# Predictions of a model fitted to DFT for known or invented materials

With ML-r2SCAN+rVV10, we obtain for amorphous W45Al32Y23 oxide (remark: a learned potential made the glass) a ρ of 5.3 g/cm3.

With ML-HSE06, we obtain for a (110)-oriented surface of Ag2TeSe2 in Cmc21 (from the bulk band edges) an E_vac − E_VBM of 5.4 eV.

With ML-r2SCAN, we obtain for a CdRu/amorphous HfO2 stack (remark: a learned potential made the glass) an unrelaxed work of adhesion of 0.6 J/m^2.

Calculations on a (110)-oriented surface of NbPd2 in Fd-3m with ML-r2SCAN yield a surface energy per unit area of 2.0 J/m^2.

Calculations on the K-terminated KMgF3(001) (cubic perovskite type)–Na(110) interface with ML-r2SCAN+rVV10 with HSE06 band edges yield a Schottky barrier to the conduction band of 2.7 eV.

Calculations on Ca4CuP3 in P312 (T = 300 K) with ML-r2SCAN yield a lattice thermal conductivity without isotope scattering of 2.9 W m-1 K-1.

Calculations on Sn2TiAl in P4/mmm with ML-r2SCAN yield a heat of formation of 0.0 eV atom⁻¹.

With ML-r2SCAN, we obtain for Hf3B in P-3m1 a heat of formation of -0.3 eV atom⁻¹.

With ML-r2SCAN, quasi-harmonic to first order, we obtain for Sc2WRu5Si2 in P4/mbm a r²SCAN orientation-averaged coefficient of linear thermal expansion at room temperature of 7 ppm/°C.

With ML-r2SCAN on a learned potential's paths, we obtain for v_Se migration in SeMnO3 in P4mm (ion charge: 2, path: the easiest) a migration energy ΔE_m of 1.3 eV.

With ML-r2SCAN, we obtain for a (103)-oriented surface of Zr8Bi in I4/mmm a work function φ of 3.6 eV.

Calculations on amorphous Si53Ti47 oxide with ML-r2SCAN+rVV10 (remark: a learned potential made the glass) yield a ρ of 2.8 g/cm3.

With ML-r2SCAN+rVV10, we obtain for P63/mmc Zr(10-10) on I-4 BAsO4(100) (remark: this method failed a lab check) an interface separation energy of 5.0 J/m^2.

Calculations on In0.75Ga0.25As/AlAs0.5Sb0.5 on InP(001) with ML-HSE06 + SOC (remark: this method failed a lab check) yield a conduction band step from In0.75Ga0.25As to AlAs0.5Sb0.5 of 1.0 eV.

Calculations on AlP(001) covered by Hf2Ga with ML-r2SCAN yield an interface energy per unit area of 0.3 J/m^2.

With ML-r2SCAN+U, we obtain for the Mg–Nb antisite pair in MgNb2O4 in I41/a (charge: 0) a formation energy of a close antisite pair of 2.2 eV.

With ML-r2SCAN+rVV10 with HSE06 band edges, we obtain for Si_Al in GaAl4Sb5 in Imm2 (under the most favorable growth conditions for the defect) (remark: further charges may be stable) a formation energy with the Fermi level at midgap of 0.9 eV.

With ML-r2SCAN, we obtain for melt-quenched amorphous BNH (atomic ratio B:N:H = 43:36:21, ρ = 2.816 g/cm³) (remark: a learned potential made the glass) a total dielectric constant (electronic + ionic) of 8.

Calculations on the (011) surface of CrP3O9 in P21/c with ML-r2SCAN+U yield an E_vac − E_VBM of 7.4 eV.

With ML-HSE06 + SOC, we obtain for the Hg0.125Zn0.875S0.125Se0.875/AlAs1−xSbx (x = 0.5) heterojunction, strained to InP (001) (remark: this method failed a lab check) a conduction band step from Hg0.125Zn0.875S0.125Se0.875 to AlAs0.5Sb0.5 of 0.7 eV.

With ML-r2SCAN, we obtain for LaAsSe in Pnma a bulk resistivity at room temperature of 73 μΩ·cm.

With ML-HSE06, we obtain for amorphous Co39Al38La23 oxide (remark: a learned potential made the glass) an estimated band gap (tail states included) of 4.5 eV.

With ML-r2SCAN, we obtain for In2AsP(110) covered by V3Pd an interface energy per unit area of 0.4 J/m^2.

With ML-HSE06, we obtain for SrTi(PO4)2 in P-1 a high-frequency relative permittivity of 3.1.